# Properties predicted by machine learning (not simulated directly)

ML-DFT-r2SCAN run on amorphous N53Y47 oxynitride with 40% N (remark: a learned potential made the glass) finished: dielectric constant κ (static) = 14.7
ML-r2SCAN+rVV10 with HSE06 band edges run on CuAu(101)/ZrSiO4(100) (zircon type) stack finished: n-SBH = 2.21 eV